{"formula": "CuRhS2", "sg": "R3m", "xc": "ML-r2SCAN+rVV10 shifted to the HSE06 gap", "ordinary refractive index at 589 nm": 4.9}
{"formula": "CuCr2SnO6", "sg": "R3", "xc": "ML-r2SCAN+U shifted to the HSE06 gap", "ordinary refractive index at 589 nm": 2.4}
{"formula": "CaO8SrW2", "sg": "I-4m2", "xc": "ML-r2SCAN shifted to the HSE06 gap", "ordinary refractive index at 589 nm": 1.8}
{"formula": "InSbO3", "sg": "R3m", "xc": "ML-r2SCAN shifted to the HSE06 gap", "ordinary refractive index at 589 nm": 2.1}
{"formula": "Bi2CsKSr2", "sg": "P4mm", "xc": "ML-r2SCAN+rVV10 shifted to the HSE06 gap", "ordinary refractive index at 589 nm": 3.3}
{"formula": "GdO6Sr2Ta", "sg": "P4/mmm", "xc": "ML-r2SCAN shifted to the HSE06 gap", "ordinary refractive index at 589 nm": 2.0}
{"formula": "CaGa2P2", "sg": "P6_3/mmc", "xc": "ML-r2SCAN shifted to the HSE06 gap", "ordinary refractive index at 589 nm": 3.6}
{"formula": "I2Zn", "sg": "P4_2/nmc", "xc": "ML-r2SCAN shifted to the HSE06 gap with spin–orbit coupling", "ordinary refractive index at 589 nm": 2.2}